* BiCo2Y2Ba3O10 in P21, monoclinic: ML-r2SCAN+U valence-band hole effective mass 9.6 m_0
* Ba2GeO2S2 in P21/m, monoclinic: ML-r2SCAN+U valence-band hole effective mass 1.51 m_0
* Rb2WBr2Cl4 in I4/mmm: ML-r2SCAN+U+rVV10 valence-band hole effective mass 3.4 m_0
* Ge34H24C7S3Br2O9 in C2/m, monoclinic: ML-r2SCAN+rVV10 valence-band hole effective mass 2.44 m_0